Q: What does ML-r²SCAN+rVV10 with HSE06 band edges give for Ti₂GaN(0001) on top of AlN(10-10), coincidence cell 3 (remark: this method failed a lab check)?
A: The Schottky barrier to the conduction band is 2.40 eV.